Surrogate-model predictions

We ran ML-predicted r2SCAN+rVV10 on the Pt3Sn(111)/N-terminated TaN(0001) (tungsten carbide structure) interface (remark: this method has passed no lab check, and failed one on pairs that react) and found that its W_sep is 2.09 J/m².